The numbers that follow are not calculations or measurements: all are machine-learned estimates of what the specified method would give. Some random noise has been added.

The short answer is that the ML-predicted HSE06 binding energy (positive if they attract) (between neutral defects) for the Cr_W–Ge_W pair in 2H-WSe2 is 0.65 eV.
System: a vacancy of P next to Sn on In's site in zinc-blende InP (F-43m); functional: ML-predicted HSE06; binding energy of the complex (energy cost of separating the pair) for neutral defects: 1.11 eV.
What does ML-predicted HSE06 give for the Eb (neutral pair from neutral constituents, energy cost of separating the pair) of the Sc–Sc complex (Sc(Ga)–Sc(i)) in monoclinic Ga2O3? 0.8 eV.
When a complex of Sb substituting for Be and interstitial W in bromellite (BeO) is treated with ML-predicted HSE06, the binding energy (positive if they attract) (between neutral defects) is 0.32 eV.
The ML-predicted HSE06 result for the pair binding energy for neutral pair from neutral constituents (energy cost of separating the pair) of Tiᵢ-v_{O} in anatase O₂Ti (I4₁/amd, no. 141) is -0.4 eV.
With ML-predicted HSE06, the pair binding energy (energy released on pairing) for neutral pair from neutral constituents for the Na–Sc complex (Na_i–Sc_i) in zinc-blende GaP is 0.8 eV.
Turning to the C–Se complex (C_O–Se_O) in quartz (SiO2) (No. 154), the ML-predicted HSE06 Eb for neutral pair from neutral constituents (positive = bound) amounts to about 1.03 eV.
For a system consisting of Cu on B's site next to interstitial vanadium in cubic BAs (F-43m), the ML-predicted HSE06 binding energy for neutral defects (energy cost of separating the pair) is 3.0 eV.
